Machine-learning estimates (not simulated directly):

formula & space group & system & functional & remark & result \\
\hline
MgTe/Cd0.6875Mg0.3125Te on CdTe(001) & - & - & ML-HSE06 + SOC & this method failed a lab check & conduction-band offset (Cd0.6875Mg0.3125Te minus MgTe) -0.76 eV \\
Sc4AgSb3S4 & #139 & neutral Ag vacancy, in the silver-rich limit & ML-r²SCAN+rVV10 & - & E_f -0.17 eV \\
GaAlAs2 & #160 & Mg substitutional on Ga, growth conditions most conducive to defect formation & ML-r²SCAN with HSE06 band edges & further charges may be stable & defect formation enthalpy with the Fermi energy at midgap 0.33 eV \\
GaV2Te4 & #12 & - & ML-r²SCAN+rVV10 & - & modulus of elasticity in shear 22.6 GPa \\